These calculated values have been blurred a little, so none is exact

Calculations on In migration by the vacancy mechanism in TiO2 (space group P42/mnm) (rutile, on Ti's site, paired with a vacancy of Ti, charge -5) with approximate hybrid DFT (HSE06) (remark: The guest and the vacancy have formal charges of one sign, so they may repel, and be kept together only by the definition) yield an Em (3D) of 2.01 eV.